Estimated by a model fitted to DFT

P63/mmc Be(0001) on Pm-3m TaIr3(100); ML-predicted r²SCAN+rVV10; work of separation W_sep: 5.23 J/m²
P4/mmm CoPt(001) on I4/mmm TiH2(101); ML-predicted r²SCAN+rVV10; work of separation W_sep: 4.07 J/m²